Throughout this document, values are a machine-learned model's estimates of what the named functional would produce, not calculations or measurements. Some random noise has been added.

The short answer is that the ML-HSE association energy (neutral defects, energy cost of separating the pair) for Y on a lattice site complexed with a Pd interstitial in Ge is 2.5 eV.
Next is the Cu interstitial at an interface site in the ScGe/SiGe (110) stack (remark: an idealized interface), where ML-r²SCAN puts the minimum segregation energy (interface minus semiconductor interior, at the most favourable site) at -1.16 eV.
Checked the ML-HSE pair binding energy (positive means attraction) for neutral defects for an interstitial chromium atom adjacent to a nitrogen-for-oxygen substitution in rutile GeO2 (P42/mnm, no. 136) and got 3.7 eV.
Applied to a Ni–Ti defect pair (Ni_{In}–Tiᵢ) in CuAu-I ordered InGaAs₂ (No. 115, an ordered alloy), ML-HSE gives the binding energy (positive if they attract) (between neutral defects) as 1.2 eV.
At the ML-r²SCAN level, the interface segregation energy (referenced to the dopant inside the semiconductor, negative if the best interface site attracts it) for the YRh/Si (111) interface with substitutional In (remark: an idealized interface) is -2.1 eV.
With the ML-HSE functional, the E_bind (neutral defects, positive = bound) for a nearest-neighbor Pd_i–H_O pair in θ-Al2O3 works out to 4.23 eV.
Based on ML-r²SCAN, the segregation energy (final minus initial energy as the dopant leaves the semiconductor interior for the best interface site) for Te on a host lattice site located at the Si (100)/a-Y0.8Al0.2O1.5 boundary (remark: an idealized interface; a learned potential made the glass) is estimated at about -0.3 eV.
The table lists the ML-r²SCAN interfacial segregation energy (energy at the preferred interface site, taking the semiconductor interior as zero) for NiGe on Si (110) with an extra Mo atom between lattice sites at the interface (remark: an idealized interface) as -2.0 eV.
The ML-r²SCAN number for the dopant segregation energy (best interface site relative to the semiconductor interior, negative if the interface is preferred) of Al occupying one Si site at the interface of HfMo2 on SiGe (100) (remark: an idealized interface) is -1.1 eV.
